formula	space group	method	room-temperature resistivity [uOhm cm]
BaPtZn2Ge	I4mm	ML-r²SCAN	30.8
Sc3Se4	C2/m	ML-r²SCAN	39.1
Ge4B6Ru5	Pmmn	ML-PBEsol + spin-orbit coupling	44.2
BaIrSi	P2_13	ML-PBEsol + spin-orbit coupling	66
ScAu2Al	P4/mmm	ML-r²SCAN	24.3
Mg5Sc6Zn4Cr18Bi15	Cmmm	ML-r²SCAN	105
Sr2SnGe2	P4/mbm	ML-r²SCAN	52
LaGa5GePtC2	Amm2	ML-r²SCAN	38.1
Hf4GaC2As	P-6m2	ML-GGA-PBEsol	23.4
SrCu2Ru	R-3m	ML-r²SCAN	23.4
UAu	Fm-3m	ML-GGA-PBEsol	43.2
Ti4Mn2P4Rh2F3	Cm	ML-r²SCAN	148